These calculated values have been blurred a little, so none is exact

According to approximate HSE06, a defect pair of a niobium atom occupying a hafnium lattice site and interstitial oxygen (Nb_Hf–O_i) in monoclinic hafnium oxide (P2_1/c) (remark: Nb_Hf–O_i(+1) is lower with its parts further apart) has a binding energy of the complex (Nb_Hf^• + O_i^× → (Nb_Hf-O_i)^•, > 0 is attractive) of 0.12 eV.